Neural-network predictions for materials that may not exist (not simulated directly).

When Sr3SnO4 (space group Pmn21) is calculated with ML-r2SCAN, the clamped-ion dielectric permittivity ε(∞) is 4.14.